Q: What does ML-DFT (r2SCAN) give for YPt2 on diamond(111)?
A: The interfacial energy is 3.65 J/m².

Q: What does ML-DFT (r2SCAN) give for Cs₆Rb₂Na₄Sc₃InP₈ (space group C2)?
A: The estimated Eg is 1.62 eV.